Q: What does ML-r2SCAN give for hafnium oxide covered by crystalline ScWN2, with 7 O/nm² at the interface (remark: a learned potential made the glass)?
A: The unrelaxed work of separation is 4.4 J/m².

Task: estimate the ML-r2SCAN result for MgMnAu4Ga2 (P4/mmm).
Answer: plasma frequency 6.9 eV